| Formula | Symmetry | Theory | Result |
|---|---|---|---|
| Sr2CuH5 (131) | Ama2 | ML-r2SCAN+rVV10 | ionization energy 3.9 eV |
| NaAg3Ca2Ge2S8 | P-4 | ML-DFT-r2SCAN | electronic permittivity by r2SCAN 5.6 |